{"compound": "Ta₃N₅(110) (pseudobrookite structure) with a Ru(0001) overlayer", "method": "ML-r2SCAN+rVV10 with HSE06 band edges", "electron barrier height [eV]": 0.6}
{"compound": "Hf1 La2 O12 Sr2 V2", "space_group": "C2/m", "method": "ML-r2SCAN", "effective mass of a hole (m*_h) [m0]": 4}
{"compound": "LaFeCoAs2", "space_group": "I-4m2", "system": "neutral As vacancy, As-rich", "method": "ML-r2SCAN", "formation enthalpy [eV]": 2.9}
{"compound": "S-As glass (32 at.% As, balance S)", "method": "ML-r2SCAN", "remark": "a learned potential made the glass", "total dielectric constant (electronic + ionic)": 8}
{"compound": "Ag5 Al6 As10 In9 Te10", "space_group": "P-1", "system": "at 300 K", "method": "ML-r2SCAN", "lattice thermal conductivity without isotope scattering [W/m-K]": 1.3}
{"compound": "film of LaIr₂ on AlSb(001)", "method": "ML-r2SCAN with HSE06 band edges", "remark": "this method failed a lab check", "electron barrier height [eV]": 0.8}
{"compound": "C₁₂H₁₆OPb", "space_group": "P2₁", "method": "ML-r2SCAN+rVV10", "effective mass of a hole (m*_h) [m0]": 4}
{"compound": "solid solution of palladium in iridium at a temperature of 650 K", "method": "ML-r2SCAN", "segregation free energy at grain boundaries (ΔF_seg) [eV]": -0.3}
{"compound": "hafnium strontium oxide glass (Hf₀.₈₈Sr₀.₁₂O₁.₈₈)", "method": "ML-r2SCAN with HSE06's shift", "remark": "a learned potential made the glass; this method failed a lab check", "estimated Tauc gap [eV]": 5.5}
{"compound": "B9 Nb1 Ti1 Zn1 Zr3", "space_group": "P3m1", "method": "ML-r2SCAN", "enthalpy of formation [eV/atom]": -0.9}
{"compound": "Au1 Nb6 V1(312) slab", "space_group": "Pm-3", "method": "ML-r2SCAN", "work function Φ [eV]": 3.8}
{"compound": "orthorhombic AlTaO₄(010) on top of rhombohedral Sb₂Te₂Se(0001)", "method": "ML-r2SCAN+rVV10 with HSE06 band edges", "valence band discontinuity ΔE_v (positive if higher in AlTaO₄) [eV]": -2.7}
{"compound": "Al4 N9", "space_group": "P-43m", "method": "ML-r2SCAN", "incompressibility [GPa]": 124}
{"compound": "aluminum germanium oxide glass (Al₀.₉₆Ge₀.₀₄O₁.₅₂)", "method": "ML-r2SCAN+rVV10", "remark": "a learned potential made the glass", "energy of formation from the elements [eV/atom]": -3.1}
{"compound": "Ge1 Si1 Ti2", "space_group": "Pmn2₁", "method": "ML-r2SCAN", "estimated VBM–CBM gap [eV]": 0.0}
{"compound": "junction between Si₀.₇₅Ge₀.₂₅ and GaAs₀.₈₁₂₅Sb₀.₁₈₇₅, strained to GaAs (001)", "method": "ML-HSE06 with spin–orbit coupling", "remark": "this method failed a lab check", "valence band discontinuity ΔE_v (positive if higher in Si₀.₇₅Ge₀.₂₅) [eV]": -0.2}
{"compound": "junction between In₀.₁₈₇₅Ga₀.₈₁₂₅Sb and AlAs₀.₃₁₂₅Sb₀.₆₈₇₅, strained to InP (001)", "method": "ML-HSE06 with spin–orbit coupling", "remark": "this method failed a lab check", "valence band discontinuity ΔE_v (positive if higher in In₀.₁₈₇₅Ga₀.₈₁₂₅Sb) [eV]": 0.8}
{"compound": "Ni4Bi4MoW3", "space_group": "P312", "method": "ML-r2SCAN", "enthalpy of formation [eV/atom]": 0.1}
{"compound": "trigonal MgCl₂(0001)/trigonal BaZnO₂(10-10) stack", "method": "ML-r2SCAN+rVV10", "remark": "this method failed a lab check", "work of separation [J/m^2]": 0.3}
{"compound": "Ca1 Nb2 O6", "space_group": "Pc", "method": "ML-r2SCAN+U", "m_e* [m0]": 1.7}
{"compound": "Co1 Hf4 P2 Pd1", "space_group": "Pm", "method": "ML-r2SCAN", "estimated VBM–CBM gap [eV]": 0.0}
{"compound": "RuAl(110) on LiNbO3(11−20) (lithium niobate structure)", "method": "ML-r2SCAN+rVV10", "remark": "this method failed a lab check", "work of separation [J/m^2]": 1.5}
{"compound": "Ag1 Ba4 Pd2", "space_group": "Cm", "method": "ML-r2SCAN", "ħω_p (r²SCAN) [eV]": 2.0}
{"compound": "NiSrO2", "space_group": "I4122", "method": "ML-r2SCAN+U", "incompressibility [GPa]": 106}